Calculated results with some random noise added

At the approximate HSE06 level, a pair made of interstitial O and interstitial O (O_i–O_i) in A-type La2O3 shows a binding energy (positive if they attract) (O_i(-2) + O_i(0) → O_i–O_i(-2)) of 0.15 eV.
At the approximate HSE06 level, a pair made of Ca on the Al site and Ga on the Al site (Ca_Al–Ga_Al) in α-Al2O3 shows a binding energy (positive if they attract) (Ca_Al(-1) + Ga_Al(0) → Ca_Al–Ga_Al(-1)) of -0.06 eV.
According to approximate HSE06, a pair made of As on the Si site and C on the Si site (As_Si–C_Si) in alpha-quartz SiO2 has a binding energy (positive if they attract) (between neutral defects) of 0.39 eV.
At the approximate HSE06 level, a pair made of Sn on the Ga site and an O monovacancy (Sn_Ga–V_O) in β-Ga2O3 shows a binding energy (positive if they attract) (between neutral defects) of 0.84 eV.
At the approximate HSE06 level, a pair made of O on the N site and a Si-on-N antisite (O_N–Si_N) in beta-Si3N4 shows a binding energy (positive if they attract) (O_N(+1) + Si_N(+1) → O_N–Si_N(+2)) of -0.8 eV.
According to approximate HSE06, C on N's site next to Ge on Al's site in wurtzite AlN in P63mc has a binding energy (positive if they attract) (C_N(-1) + Ge_Al(+1) → C_N–Ge_Al(0)) of 1.26 eV.
According to approximate HSE06, Au on Si's site next to interstitial F in diamond cubic Si in Fd-3m has a binding energy (positive if they attract) (Au_Si(-1) + F_i(+1) → Au_Si–F_i(0)) of 0.92 eV.
According to approximate HSE06, a pair made of As on the Ge site and a Ge monovacancy (As_Ge–V_Ge) in rutile GeO2 in P4_2/mnm, No. 136 (remark: As_Ge–v_Ge(+1) can rearrange into a lower defect; the host may rearrange around As_Ge–v_Ge(+1); As_Ge–v_Ge can rearrange into a lower defect; v_Ge(0) can rearrange into a lower defect; the host may rearrange around v_Ge(0); v_Ge can rearrange into a lower defect) has a binding energy (positive if they attract) (As_Ge(+1) + v_Ge(0) → As_Ge–v_Ge(+1)) of -0.25 eV.